At the ML-r2SCAN meta-GGA level, Pb3Pt on amorphous HfO2 with 2 O/nm² between them (remark: a learned potential made the glass; this method failed a lab check) shows an effective work function of 4.63 eV.